These calculated values have been blurred a little, so none is exact.

The approximate DFT-r2SCAN result for the activation energy for diffusion of vacancy-assisted diffusion of substitutional Pt on Ti sites in hcp titanium is 3.12 eV.
Approximate r2SCAN+rVV10 with HSE06 band edges predicts the Schottky barrier to the valence band for P4/mbm Hf3Ge2(110) on Fm-3m PbS(110) (remark: this method failed a lab check: a barrier's change between two metals on one substrate) to be 0.03 eV.
The predicted conduction band offset ΔE_c (positive if lower in In₀.₉₃₇₅Ga₀.₀₆₂₅As) for In0.9375Ga0.0625As/AlAs0.0625Sb0.9375 on GaSb(001), using approximate HSE06 with spin–orbit coupling, is about 1.44 eV.
Entry for Ge on (001)-oriented Si₀.₂₅Ge₀.₇₅ with N occupying Ge or Si lattice sites at the interface (1.59 × 10¹⁴ atoms per square centimeter) (remark: another sort of site lies lower; the alloy is an ordered stand-in): approximate DFT-HSE06 interface segregation energy E_seg with respect to bulk Ge = -0.06 eV.
Modelling F-43m BN(100) on I-43m Li3NbO4(100) with approximate r2SCAN+rVV10 with HSE06 band edges, one finds that the valence band offset ΔE_v (positive if lower in Li₃NbO₄) is about 1.9 eV.
If approximate HSE06 with spin–orbit coupling is used for Cd0.1875Mg0.8125S0.6875Se0.3125/GaAs on GaAs(110), the resulting valence band offset ΔE_v (positive if lower in GaAs) is -2.09 eV.
The approximate DFT-r2SCAN prediction for the double acceptor level (-/2-) above E_v of the (Li_Zn + N_O) complex in indium gallium zinc oxide (P2/m, ordered alloy phase) is about 1.87 eV.
[approximate DFT-r2SCAN] The acceptor level (0/-) above E_v for an Al_Sc center in cubic scandium(III) oxide is about 4.93 eV.
